At the ML-PBEsol level, Mn6Ga2H in P4mm shows an estimated energy band gap of 0.0 eV.